A fitted model's guesses for known or invented materials (not simulated directly).

compound; symmetry; system; functional; result
KLaTe4; P4/nbm; temperature: 300; ML-r2SCAN+rVV10; isotope-pure κ_ph at T = 300 K, averaged over directions (BTE, r2SCAN) 1.3 W/(m K)
AgCoSe2; Pna21; at 300 K; ML-r²SCAN; lattice thermal conductivity κ_pure of isotopically pure material 0.8 W/(m K)
CaSeO4; I4_1/amd, No. 141; temperature: 300; ML-r²SCAN; isotope-pure κ_ph at T = 300 K, averaged over directions (BTE, r2SCAN) 6 W/(m K)
Cd2S5; P-4c2; temperature: 300; ML-r2SCAN+rVV10; isotope-pure κ_ph at T = 300 K, averaged over directions (BTE, r2SCAN) 1.4 W/(m K)
LuZnSbO; P4/nmm, No. 129; -; ML-r²SCAN; isotope-pure κ_ph at T = 300 K, averaged over directions (BTE, r2SCAN) 2.3 W/(m K)
Ag2ZnGeTe4; Pmn21; at 300 K; ML-r²SCAN; lattice thermal conductivity κ_pure of isotopically pure material 1.3 W/(m K)
BeSr2In6O12; P-6, No. 174; calculated at 300 K; ML-r²SCAN; lattice thermal conductivity κ_pure of isotopically pure material 5 W/(m K)
Ge2MnIrO6; Fm-3m, No. 225; calculated at 300 K; ML-r2SCAN+U; lattice thermal conductivity κ_pure of isotopically pure material 7 W/(m K)
CdFe2Te4; Pc; -; ML-r²SCAN; isotope-pure κ_ph at T = 300 K, averaged over directions (BTE, r2SCAN) 1.5 W/(m K)
NdMnCl3; C2/m, No. 12; -; ML-r2SCAN+rVV10; isotope-pure κ_ph at T = 300 K, averaged over directions (BTE, r2SCAN) 1.7 W/(m K)
RbCuCoO2; P2/c, No. 13; calculated at 300 K; ML-r2SCAN+U; lattice thermal conductivity κ_pure of isotopically pure material 2.0 W/(m K)
Mg3TiO4; P2/c, No. 13; calculated at 300 K; ML-r2SCAN+U; lattice thermal conductivity κ_pure of isotopically pure material 20 W/(m K)
KMg5InO7; P2/m, No. 10; calculated at 300 K; ML-r²SCAN; lattice thermal conductivity κ_pure of isotopically pure material 12 W/(m K)
Zn3Sr2CaO6; C2/m; at 300 K; ML-r²SCAN; lattice thermal conductivity κ_pure of isotopically pure material 4 W/(m K)
KRbBaCaF6; F-43m, No. 216; calculated at 300 K; ML-r²SCAN; lattice thermal conductivity κ_pure of isotopically pure material 1.0 W/(m K)
Sc2(CN2)3; P2_1/m, No. 11; calculated at 300 K; ML-r²SCAN; lattice thermal conductivity κ_pure of isotopically pure material 6 W/(m K)
Cd4CoSe5; R3m, No. 160; -; ML-r²SCAN; isotope-pure κ_ph at T = 300 K, averaged over directions (BTE, r2SCAN) 5 W/(m K)
KAlSb2O7; P-1, No. 2; calculated at 300 K; ML-r²SCAN; lattice thermal conductivity κ_pure of isotopically pure material 3 W/(m K)
CuZnPtO4; Imma; at 300 K; ML-r²SCAN; lattice thermal conductivity κ_pure of isotopically pure material 29 W/(m K)
Rb2CrSbO4; P32; -; ML-r²SCAN; isotope-pure κ_ph at T = 300 K, averaged over directions (BTE, r2SCAN) 1.3 W/(m K)
RbLi3Se2; P-1; at 300 K; ML-r2SCAN+rVV10; lattice thermal conductivity κ_pure of isotopically pure material 1.6 W/(m K)
MgGa2S4; Fd-3m, No. 227; calculated at 300 K; ML-r²SCAN; lattice thermal conductivity κ_pure of isotopically pure material 5 W/(m K)
NaGdI4; P2/m; -; ML-r2SCAN+rVV10; isotope-pure κ_ph at T = 300 K, averaged over directions (BTE, r2SCAN) 0.7 W/(m K)
CdBa4Te5; I-4, No. 82; temperature: 300; ML-r2SCAN+rVV10; isotope-pure κ_ph at T = 300 K, averaged over directions (BTE, r2SCAN) 1.3 W/(m K)
ScSbS3; Pnma, No. 62; calculated at 300 K; ML-r2SCAN+rVV10; lattice thermal conductivity κ_pure of isotopically pure material 2.7 W/(m K)
KAg2AsO4; I-42m, No. 121; -; ML-r²SCAN; isotope-pure κ_ph at T = 300 K, averaged over directions (BTE, r2SCAN) 1.0 W/(m K)
BaPa3Po6TeAu; P2_1/c, No. 14; calculated at 300 K; ML-r2SCAN+rVV10; lattice thermal conductivity κ_pure of isotopically pure material 0.7 W/(m K)
Mg2InSbO6; R3, No. 146; calculated at 300 K; ML-r²SCAN; lattice thermal conductivity κ_pure of isotopically pure material 12 W/(m K)
Cs2KSr2EuBi3; Pm, No. 6; calculated at 300 K; ML-r2SCAN+rVV10; lattice thermal conductivity κ_pure of isotopically pure material 0.6 W/(m K)
SmSO4Cl; C2/m; at 300 K; ML-r²SCAN; lattice thermal conductivity κ_pure of isotopically pure material 1.6 W/(m K)
SrH(OH); P4/nmm, No. 129; -; ML-r²SCAN; isotope-pure κ_ph at T = 300 K, averaged over directions (BTE, r2SCAN) 4 W/(m K)
Cd2SnO4; Pbca, No. 61; calculated at 300 K; ML-r²SCAN; lattice thermal conductivity κ_pure of isotopically pure material 5 W/(m K)